Values estimated by a neural network for possibly hypothetical materials (not calculations):

Calculations on Nb5Ge in Cmmm with ML-r2SCAN meta-GGA yield a modulus of elasticity in shear of 51 GPa. Calculations on the (113) surface of FeMo2Ni8 in C2/m with ML-r2SCAN meta-GGA yield a work function φ of 4.98 eV. Calculations on In0.1875Ga0.8125As0.625Sb0.375/In0.3125Ga0.6875As0.4375Sb0.5625 on Ge(110) with ML-HSE06 + SOC (remark: this method failed a lab check) yield a CBO (In0.3125Ga0.6875As0.4375Sb0.5625 relative to In0.1875Ga0.8125As0.625Sb0.375) of -0.10 eV. Calculations on niobium-site tungsten in strontium yttrium niobate in Pmm2 with ML-HSE06 hybrid DFT (remark: further charges may be stable) yield an ε(+/0) − Ev of 3.87 eV. Calculations on Cd2TeS(11-20) in P3m1 with ML-r2SCAN+rVV10 yield an ionisation energy of 5.61 eV. With ML-r2SCAN meta-GGA, we obtain for Ga2GeO5 in R-3m a modulus of elasticity in shear of 72 GPa. Calculations on cubic Sc3InN(111) deposited on monoclinic V2O5(001) with ML-r2SCAN+rVV10 with HSE06 band edges (remark: this method failed a lab check) yield a Schottky barrier height for electrons of 0.27 eV. Calculations on Sr and Zn on each other's sites in Sr3Zn8In3 in P-62m (charge: 0) with ML-r2SCAN meta-GGA yield a defect formation energy E_form of a closely spaced antisite pair of 1.85 eV. Calculations on tetragonal RuO2(101) deposited on cubic GaAs(110) with ML-r2SCAN+rVV10 with HSE06 band edges (remark: this method failed a lab check) yield a Schottky barrier height for electrons of 0.85 eV. Calculations on Tl3La on amorphous ZrO2 with ML-r2SCAN meta-GGA (remark: a learned potential made the glass; this method failed a lab check) yield a Φm,eff of 3.60 eV. Calculations on the Na–V antisite pair in trisodium vanadate in C2/c (charge: 0) with ML-r2SCAN meta-GGA yield a defect formation energy E_form of a closely spaced antisite pair of 4.15 eV. With ML-r2SCAN meta-GGA, we obtain for Y at infinite dilution in lanthanum in P63/mmc a solution enthalpy referenced to the pure solute element of 0.16 eV. Calculations on amorphous germanium-antimony-tellurium (59 at.% Ge, 2 at.% Sb and 39 at.% Te) with ML-r2SCAN+rVV10 (remark: a learned potential made the glass) yield a Young's modulus of elasticity of 38.3 GPa. With ML-r2SCAN meta-GGA, we obtain for Nb2Ru2SbAs in Pm a bulk modulus B0 of 187 GPa. Calculations on MgMn3In3FeAg4 in P-3m1 with ML-r2SCAN meta-GGA yield a ΔEf of -0.03 eV per atom. Calculations on amorphous Hf52Ba32Si8Al8 oxide with ML-r2SCAN+rVV10 (remark: a learned potential made the glass) yield a mass density of 6.82 g/cm^3. With ML-r2SCAN+rVV10, we obtain for amorphous Ba4S6Se90 (remark: a learned potential made the glass) a mass density of 4.19 g/cm^3. With an ML model of the study of adsorption in HSE06 (starting from r2SCAN+rVV10's structures), we obtain for CsC2N7O6(001) in P-1 a HSE06 adsorption energy of S of 1.18 eV. Calculations on amorphous Ti43Ta27Ge24Hf6 oxide with ML-r2SCAN meta-GGA (remark: a learned potential made the glass) yield an εs of 17.2. With an ML model of the study of adsorption in HSE06 (starting from r2SCAN's structures), we obtain for Ga4RbGe(120) in Pmn21 a HSE06 adsorption energy of O of -0.54 eV. Calculations on the GaSb/Ga0.875In0.125N heterojunction (substrate: Cd0.1875Zn0.8125O(10−10)) with ML-HSE06 + SOC (remark: this method failed a lab check) yield a VBO (GaSb relative to In0.125Ga0.875N) of 1.60 eV. Calculations on Sn2Fe2HfGe9 in P-6 with ML-HSE06 hybrid DFT yield a predicted VBM–CBM gap of 0.00 eV. Calculations on TlIn(PO4)2 in P21/c with ML-r2SCAN meta-GGA yield a ΔEf of -2.00 eV per atom. Calculations on Mn2SrC2 in I4/mmm with ML-r2SCAN meta-GGA yield a ΔEf of -0.05 eV per atom. With ML-r2SCAN+rVV10 with HSE06 band edges, we obtain for cubic ZnAl2O4(110) on top of cubic GaAs(111)B a VBO (ZnAl2O4 relative to GaAs) of -3.31 eV. With ML-r2SCAN+rVV10, we obtain for KLiSeBr6 in Pmc21 a predicted VBM–CBM gap of 2.17 eV. With ML-r2SCAN meta-GGA, we obtain for Cd5ZnSeS5 in P1 (temperature: 300) a direction-averaged phonon thermal conductivity of the isotopically pure crystal at 300 K from the Boltzmann transport equation with r2SCAN of 6.7 W/m-K. Calculations on Cu10In2Hf6La9Ca3 in Pm with ML-r2SCAN meta-GGA yield a Drude plasma frequency of 1.69 eV. Calculations on Mo(110) on top of HfGeO4(001) with ML-r2SCAN+rVV10 with HSE06 band edges yield a Schottky barrier height for electrons of 1.95 eV. Calculations on Ti(0001) on top of ZrN(001) with ML-r2SCAN+rVV10 (remark: this method failed a lab check) yield a separation work of 3.30 J/m2. With ML-r2SCAN meta-GGA, we obtain for Sn2CuSb3(010) in Cc a work function φ of 4.54 eV. With ML-r2SCAN+rVV10, we obtain for the hexagonal MgB2(10-11)/cubic Ge(100) interface (remark: this method failed a lab check) an ideal work of separation (W_sep) of 1.90 J/m2.